Throughout this document, values are a machine-learned model's estimates of what the named functional would produce, not calculations or measurements. Some random noise has been added.

The ML-predicted hybrid DFT (HSE06) data give the E_b (positive = bound) for neutral pair from neutral constituents for Al on Si's site next to B on Si's site in diamond cubic Si (Fd-3m) as 0.32 eV.
For the In_Ge–Ruᵢ pair in zinc-blende SiGe (long-range-ordered alloy), the ML-predicted hybrid DFT (HSE06) binding energy for neutral defects (energy released on pairing) is 1.11 eV.
With exchange and correlation described by ML-predicted hybrid DFT (HSE06), the binding energy (neutral defects, positive means attraction) for Ag on Ge's site next to Se on Ge's site in diamond-cubic Ge (Fd-3m) is 2.2 eV.
Checked the ML-predicted hybrid DFT (HSE06) pairing energy (> 0 is attractive) for neutral defects for a Cu–Zn defect pair (Cu_i–Zn_Si) in zinc-blende SiGe (F-43m, cubic, chemically ordered alloy) and got 1.9 eV.
